Estimates from a network trained on simulations for known or invented materials (not calculations)

TlYP₂S₆ (space group P2₁, No. 4) / ML-HSE06 with spin-orbit coupling where it matters, averaged at 300 K, over all directions / average effective mass of holes with the HSE06 hybrid functional: 1.26 m_e
Sn₅Ga₂O₁₂ (space group C2/m, No. 12) / ML-r2SCAN+U / effective mass of holes: 2.21 m_e